crystal & space group & case & method & remark & result \\
\hline
W$_{16}$Zr$_7$BiO$_{64}$ & P1, #1 & at 300 K & ML-r2SCAN meta-GGA & - & lattice thermal conductivity κ$_l$ in the absence of isotopic disorder 1.22 W/(m·K) \\
non-crystalline Hf$_{0.59}$Mg$_{0.23}$Zr$_{0.18}$O$_{1.64}$N$_{0.086}$ & - & - & ML-r2SCAN with HSE06's shift & a learned potential made the glass; this method failed a lab check & estimated Tauc band gap 4.65 eV \\